thorium bismuth telluride (ThBiTe) displays an ML-estimated formation enthalpy of -1.12 eV/atom.